Machine-learning estimates, not calculations

{"compound": "La2O2Te(101)/LaOCl(001) stack", "method": "ML-estimated r2SCAN+rVV10", "interfacial work of separation [J m-2]": 0.4}
{"compound": "Au(100)/PbF2(110) stack", "method": "ML-estimated r2SCAN+rVV10", "remark": "this method failed a lab check: work of separation", "interfacial work of separation [J m-2]": 0.5}
{"compound": "ZnAl2S4(111)/SrF2(111) stack", "method": "ML-estimated r2SCAN+rVV10", "interfacial work of separation [J m-2]": 0.9}
{"compound": "Hf5Si3(0001)/PtSn2(111) stack", "method": "ML-estimated r2SCAN+rVV10", "interfacial work of separation [J m-2]": 3.1}
{"compound": "R-3m RbLaO2(0001) on I-42d CuInTe2(001)", "method": "ML-estimated r2SCAN+rVV10", "interfacial work of separation [J m-2]": 0.4}
{"compound": "Zr3O(10-11)/CuScO2(11-20) stack", "method": "ML-estimated r2SCAN+rVV10", "remark": "this method failed a lab check: work of separation", "interfacial work of separation [J m-2]": 2.8}
{"compound": "NbAs(001)/CaS(100) stack", "method": "ML-estimated r2SCAN+rVV10", "remark": "this method failed a lab check: work of separation", "interfacial work of separation [J m-2]": 1}
{"compound": "P-1 In4Sn3O12(01-1) on P63/mmc MoTe2(0001)", "method": "ML-estimated r2SCAN+rVV10", "interfacial work of separation [J m-2]": 0.5}